Values estimated by a neural network for possibly hypothetical materials (not first-principles results).

ML-r²SCAN run on orthorhombic Rb₃BO₃(130) in Cmcm finished: E_vac − E_VBM = 2.32 eV
ML-r²SCAN run on monoclinic C₁₅H₁₆O₂(001) in P2₁ finished: E_vac − E_VBM = 5.13 eV
ML-r2SCAN+rVV10 run on Cd2FeBr6 in P-31m, (0001) surface finished: E_vac − E_VBM = 5.98 eV
ML-r²SCAN run on rhombohedral Na₂TlGdCl₆ (sodium thallium gadolinium chloride) in R-3, (0001) slab finished: E_vac − E_VBM = 6.97 eV
ML-r²SCAN run on trigonal Rb₆SeSI₂(11-22) in P312 finished: E_vac − E_VBM = 3.00 eV
ML-r2SCAN+rVV10 run on monoclinic K₂CeAcSe₄ (potassium cerium actinium selenide) in P2/m, (10-1) slab finished: E_vac − E_VBM = 3.46 eV
ML-r²SCAN run on monoclinic Na₁₈Sr₁₂Zr₂Co₃Se₂₈(100) in P2₁ finished: E_vac − E_VBM = 4.05 eV
ML-r2SCAN+rVV10 run on trigonal ScH₂Cl(01-12) in P-3m1 finished: E_vac − E_VBM = 5.06 eV
ML-r²SCAN run on Y3WN5 in P-43m, (221) surface finished: E_vac − E_VBM = 3.41 eV
ML-r2SCAN+rVV10 run on monoclinic Cs₃LaS₁₀ (cesium lanthanum sulfide) in Cc, (010) slab finished: E_vac − E_VBM = 4.24 eV
ML-r²SCAN run on monoclinic B(OH)₂F(101) in P2₁/c finished: E_vac − E_VBM = 8.56 eV
ML-r²SCAN run on Ca3InN3 in Pnma, (100) surface finished: E_vac − E_VBM = 2.89 eV